Estimated by a model fitted to DFT

estimated r2SCAN run on SiC in F-43m, Lu_Si with a neighbouring V_Si [+3], 3C finished: activation energy for migration = 5.27 eV
ML-estimated r2SCAN run on HfO2, -5 state of B on the Hf site paired with a Hf vacancy, monoclinic finished: energy barrier for diffusion (excluding formation) = 2.15 eV